Output of a DFT surrogate for real and hypothetical materials (not calculations)

We ran ML-r²SCAN+rVV10 on Sn3Se2S (010) (space group Pnma) and found that its ionization potential (IP) is 4.69 eV.
When C14H12InN5O8 (100) (space group Aea2) is calculated with ML-r²SCAN, the ionization potential (IP) is 6.25 eV.
We ran ML-r²SCAN+rVV10 on Cd2InAsS2 (11-20) (space group P3m1) and found that its ionization potential (IP) is 5.62 eV.
When the (100) facet of sodium thioarsenite (Na3AsS3) (space group P2_13) is calculated with ML-r²SCAN, the ionization potential (IP) is 4.88 eV.
When the (001) surface of Ca2Y2Tl2Zn5Te13 (space group P2) is calculated with ML-r²SCAN+rVV10, the ionization potential (IP) is 5.22 eV.
When Sr3Ca6ZnCd2S12 (001) (space group P-4) is calculated with ML-r²SCAN+rVV10, the ionization potential (IP) is 5.39 eV.
When the (010) surface of CoAsO4 (space group Cmmm) is calculated with ML-r²SCAN, the ionization potential (IP) is 7.35 eV.
When ZnN2O2F4 (100) (space group Pmmn) is calculated with ML-r²SCAN+rVV10, the ionization potential (IP) is 6.60 eV.